Estimates, from a fitted model

# ML-estimated elastic modulus [gigapascals]; ML-estimated Debye temperature [K]; ML-estimated volume per atom [Å³]
HfCuSb | 148, 278, 18.43
Fe2Au | 139, 272, 13.89
Zr2TaS | 180, 307, 18.84
Al0.8Co6.32W0.528Ge0.352 | 217, 400, 11.62
K6ZnO4 | 43.3, 296, 19.40
Fe0.9Ni0.1 | 182, 421, 11.92
Ca6Mn9As5N5 | 134, 346, 16.25
Ta1.8Nb0.2C0.985 | 347, 422, 13.71
AlCr2N | 249, 606, 11.20
RhRu2 | 406, 506, 13.57
HfC0.783N0.087 | 402, 500, 13.13
SrTb | 26.9, 152, 41.9
FeMo4C5 | 427, 669, 10.07
Ti0.59Zr0.41B2 | 551, 1061, 9.23
PrNiAlN | 166, 406, 15.36
Ba2Ge6Mo10Pt | 175, 324, 18.11